Surrogate-model predictions

crystal  space group  case  theory  kinetic barrier to long-range diffusion [eV]
ZrSiO4  I41/amd  Br_O-V_O pair in the +3 charge state, zircon-type  estimated HSE06  2.84